Estimates for ideal, clean interfaces

Crystal; Theory; Remark; Work of separation [J/m^2]
gold(111) (Fm-3m)/yttrium scandate (001) (Pnma) stack; ML-predicted r²SCAN+rVV10; this method failed a lab check: work of separation; 1.09
CuPd(110) on HfO2(110) (polar orthorhombic hafnia structure); ML-predicted r²SCAN+rVV10; this method failed a lab check: a work of adhesion's change between two substrates; 1.62
ruthenium diantimonide (101) (Pnnm)/scandium nitride (100) (Fm-3m) stack; ML-predicted r²SCAN+rVV10; -; 0.89
TmIn3(100) (Pm-3m)/hafnium diboride (10-11) (P6/mmm) stack; ML-predicted r²SCAN+rVV10; -; 2.6
aluminum(100) (Fm-3m)/lutetium monosulfide (100) (Fm-3m) stack; ML-predicted r²SCAN+rVV10; -; 1.42
titanium digermanide (010) (Fddd)/molybdenum disulfide (0001) (R3m) stack; ML-predicted r²SCAN+rVV10; this method failed a lab check: work of separation; 0.39
neodymium scandate (101) (Pnma)/zinc gallium selenide (001) (I-4) stack; ML-predicted r²SCAN+rVV10; -; 1.74
Mo3B2(201) (P4/mbm)/MgRh2O4(110) (Fd-3m) stack; ML-predicted r²SCAN+rVV10; this method failed a lab check: work of separation; 3.96
Zr(0001) on LaPO4(001) (monazite structure); ML-predicted r²SCAN+rVV10; this method failed a lab check: a work of adhesion's change between two substrates; 1.5
niobium diselenide (0001) (P6_3/mmc)/tungsten(100) (Pm-3n) stack; ML-predicted r²SCAN+rVV10; -; 2.27
CoSn(0001) (P6/mmm)/HfPdSn(110) (F-43m) stack; ML-predicted r²SCAN+rVV10; this method failed a lab check: work of separation; 3.39
thorium oxysulfide (001) (P4/nmm)/aluminum phosphide (100) (F-43m) stack; ML-predicted r²SCAN+rVV10; -; 1.06
Hf3AlN(001) (Cmcm)/sodium bromide (110) (Fm-3m) stack; ML-predicted r²SCAN+rVV10; this method failed a lab check: work of separation; 0.89
yttrium dihydride (110) (Fm-3m)/titanium(0001) (P6_3/mmc) stack; ML-predicted r²SCAN+rVV10; -; 2.4
Cccm SrGa2Te4(110) on P-3m1 TiS2(0001); ML-predicted r²SCAN+rVV10; -; 0.31
R-3m RbLaS2(0001) on Pmn21 Ag3AsS4(010); ML-predicted r²SCAN+rVV10; -; 0.26
Fm-3m LaS(100) on I-42m Cu2ZnSiTe4(001); ML-predicted r²SCAN+rVV10; this method failed a lab check: work of separation; 1.08
bismuth(01-12) (R-3m)/ruthenium diboride (110) (Pmmn) stack; ML-predicted r²SCAN+rVV10; -; 1.69
AuZn(100) (Pm-3m)/vanadium nitride (100) (Fm-3m) stack; ML-predicted r²SCAN+rVV10; -; 1.49
I4/mcm Co2B(101) on Cmc21 Ca3Ti2O7(100); ML-predicted r²SCAN+rVV10; this method failed a lab check: work of separation; 1.05
copper(110) (Fm-3m)/CaIr2P2(10-10) (P3_221) stack; ML-predicted r²SCAN+rVV10; this method failed a lab check: work of separation; 2.12
P-31c Ti3O(10-10) on Fm-3m Ag(111); ML-predicted r²SCAN+rVV10; -; 2.37
barium titanate (100) (Amm2)/palladium disulfide (001) (Pbca) stack; ML-predicted r²SCAN+rVV10; -; 0.7
Nb3Au(111) (Pm-3n)/zinc sulfide (111)B (F-43m) stack; ML-predicted r²SCAN+rVV10; this method failed a lab check: work of separation; 2.38
titanium monoxide (201) (C2/m)/AlInN2(110) (Pmc2_1) [wurtzite (10-10)] stack; ML-predicted r²SCAN+rVV10; this method failed a lab check: work of separation; 2.41
cobalt monosilicide (110) (P2_13)/copper gallium telluride (110) (I-42d) stack; ML-predicted r²SCAN+rVV10; this method failed a lab check: work of separation; 1.16
tungsten(110) on a V-terminated trivanadium silicide (111) substrate; ML-predicted r²SCAN+rVV10; this method has passed no lab check, and failed one on pairs that react; 5.07
boron nitride (110) (F-43m)/scandium oxysulfide (0001) (P6_3/mmc) stack; ML-predicted r²SCAN+rVV10; -; 0.8
P-6m2 NbN(10-10) on Fm-3m LaN(100); ML-predicted r²SCAN+rVV10; this method failed a lab check: work of separation; 1.45
Fm-3m YH2(111) on P63/mmc Ta2GaC(0001); ML-predicted r²SCAN+rVV10; -; 2.58
lithium chloride (100) (Fm-3m)/calcium oxide (100) (Fm-3m) stack; ML-predicted r²SCAN+rVV10; -; 0.37
Fm-3m Ag(110) on I-42d CuInSe2(110); ML-predicted r²SCAN+rVV10; this method failed a lab check: work of separation; 1.09